Please note that all values here are machine-learned estimates of the indicated method's results, not actual calculations or measurements. Some random noise has been added.

The predicted relaxed work of separation (impurity left on the energetically preferred surface) for Cr(110) on anti-CdI2-type Ta2C(01-12) with 7.4 atoms of H per square nanometre trapped beneath the film (remark: this method has passed no lab check, and failed one on pairs that react), using estimated r2SCAN+rVV10, is 3.1 J/m².
Here the relaxed film-substrate work of separation for a layer of Sr(111) on a substrate of anti-CdI2-type Ta2C(01-11) with an amount of H equivalent to 1.22 ML sandwiched between them (remark: this method has passed no lab check, and failed one on pairs that react) is given by estimated r2SCAN+rVV10 as about 1.7 J/m².
As for Ta-ended TaN(0001) (tungsten carbide structure) covered first with P at 0.17 monolayer coverage and then with Cr(110) (remark: not checked against measurements), the interfacial work of separation (both surfaces relaxed, impurity retained by the one that binds it more strongly) with estimated r2SCAN comes out at 5.24 J/m2.
The value we adopt for the estimated r2SCAN+rVV10 interfacial work of separation of the Cr(110)/niobium monoxide-type NbO(110) interface with H at an areal density of 13.3 nm^-2 (remark: this method has passed no lab check, and failed one on pairs that react) is about 2.4 J/m².
Next is In(101) on fluorite-type CeO2(111) with 5.6e14 atoms/cm² of N where the two meet (remark: this method failed a lab check: a work of adhesion's change between two substrates), where estimated r2SCAN+rVV10 puts the relaxed separation work (lower of the values for leaving the impurity on the film or on the substrate) at about 0.8 J/m2.
Going by estimated r2SCAN, the relaxed separation work (lower of the values for leaving the impurity on the film or on the substrate) for the Cu3Au(111)-on-C49-type TiSi2(111) interface carrying 11.7 N atoms per square nanometre (remark: not checked against measurements) should be 0.98 J/m2.
The predicted separation energy per unit area (after relaxation, impurity kept on the side that minimizes the energy) for a film of Al3Sc(111) on HfSi(210) (FeB structure) with Si at 0.44 monolayer coverage at the interface (remark: this method has passed no lab check, and failed one on pairs that react), using estimated r2SCAN+rVV10, is about 2.4 J/m².
Checked the estimated r2SCAN+rVV10 relaxed work of separation (impurity left on the energetically preferred surface) for the interface between Cu(001) and V-ended 211 MAX-type V2AlC(0001) containing 3.0e14 N atoms per square centimetre (remark: this method has passed no lab check, and failed one on pairs that react) and got 3.65 J/m².
Density functional theory with estimated r2SCAN puts the work of adhesion (energy per area to part the interface into relaxed surfaces, leaving the impurity where the energy is lower) for C-ended tungsten carbide-type WC(0001) covered first with S at a coverage of 0.43 ML and then with In(101) (remark: not checked against measurements) at about 1.77 J/m2.
With the estimated r2SCAN functional, the relaxed separation work (lower of the values for leaving the impurity on the film or on the substrate) for the W(110)-on-HfC(001) (rock salt structure) interface carrying 3.5 atoms/nm² of N (remark: not checked against measurements) works out to about 2.8 J/m².
Based on estimated r2SCAN+rVV10, the work of separation after relaxation for OsB2(110) (ruthenium diboride structure) covered first with 1.42 ML of S and then with Tl(0001) (remark: this method has passed no lab check, and failed one on pairs that react) is estimated at about 1.28 J/m2.
Estimated r2SCAN+rVV10 predicts the film-substrate work of separation (including relaxation, with the impurity remaining on the surface where it is more stable) for Ta(110) in contact with Al2O3(11-20) (corundum structure) across an interface containing Si impurities at 9.8e14 cm⁻² (remark: this method failed a lab check: a work of adhesion's change between two substrates) to be about 1.4 J/m2.
